Surrogate-model predictions

1. wurtzite gallium(III) nitride, Mn–La defect pair (Mn_i–La_Ga): ML-predicted DFT-HSE06 association energy (positive means attraction) for neutral defects 0.23 eV
2. A-type lanthanum(III) oxide, Si–C defect pair (Si_O–C_La): estimated DFT-HSE06 association energy (positive means attraction) for C_La^{+} + Si_O^{6+} -> (C_La–Si_O)^{7+} 1.94 eV
3. ZB gallium(III) arsenide, La–As defect pair (La_Ga–As_Ga): estimated DFT-HSE06 association energy (positive means attraction) for As_Ga^{2+} + La_Ga^{0} -> (As_Ga–La_Ga)^{2+} 0.2 eV
4. α-quartz silicon dioxide (P3221, trigonal), Li–Re defect pair (Li_i–Re_Si): surrogate DFT-HSE06 association energy (positive means attraction) for Fermi energy at mid-gap -0.08 eV
5. polar orthorhombic hafnium dioxide (Pca21, orthorhombic), F–Be defect pair (F_O–Be_Hf): ML-estimated DFT-HSE06 association energy (positive means attraction) for Be_Hf^{2-} + F_O^{+} -> (Be_Hf–F_O)^{-} 1.09 eV
6. 4H-silicon carbide, Sc–Be defect pair (Sc_Si–Be_C): ML-predicted DFT-HSE06 association energy (positive means attraction) for neutral defects 1.71 eV
7. beta-silicon nitride (P63/m, hexagonal), H–Y defect pair (H_i–Y_Si): surrogate DFT-HSE06 association energy (positive means attraction) for Y_Si^{-} + H_i^{-} -> (Y_Si–H_i)^{2-} -0.19 eV
8. β-gallia, Na–Ge defect pair (Na_Ga–Ge_Ga): ML-DFT-HSE06 association energy (positive means attraction) for neutral defects 3.69 eV
9. zinc-blende Si0.5Ge0.5, Li–vacancy defect pair (Li_i–V_Ge), modeled as an ordered alloy: ML-DFT-HSE06 association energy (positive means attraction) for neutral defects 1.61 eV
10. CuAu-I ordered InGaAs2 (P-4m2), La on Ga's site next to Na on In's site, an ordered alloy: ML-DFT-HSE06 association energy (positive means attraction) for La_Ga^{0} + Na_In^{2-} -> (La_Ga–Na_In)^{2-} 0.02 eV
11. diamond cubic silicon, Li–C defect pair (Li_i–C_i): ML-estimated DFT-HSE06 association energy (positive means attraction) for Fermi energy at mid-gap 0.76 eV
12. wurtzite AlN (P63mc), C on Al's site next to Sn on Al's site: ML-predicted DFT-HSE06 association energy (positive means attraction) for Fermi energy at the conduction band edge 1.32 eV
13. HfZrO4 (Pc), Fe on Hf's site next to La on Zr's site, an ordered alloy: surrogate DFT-HSE06 association energy (positive means attraction) for Fe_Hf^{3-} + La_Zr^{-} -> (Fe_Hf–La_Zr)^{4-} -0.15 eV
14. InGaZnO4 (IGZO) (P2/m, monoclinic), Nb–N defect pair (Nb_In–N_O), modeled as an ordered alloy: ML-predicted DFT-HSE06 association energy (positive means attraction) for N_O^{5+} + Nb_In^{2+} -> (N_O–Nb_In)^{7+} -2.08 eV
15. diamond-cubic Ge (Fd-3m), P on Ge's site next to S on Ge's site: ML-predicted DFT-HSE06 association energy (positive means attraction) for Fermi energy at mid-gap 0.84 eV
16. α-Al2O3 (R-3c), Fe on Al's site next to Mg on Al's site: estimated DFT-HSE06 association energy (positive means attraction) for Fe_Al^{2+} + Mg_Al^{0} -> (Fe_Al–Mg_Al)^{2+} 0.43 eV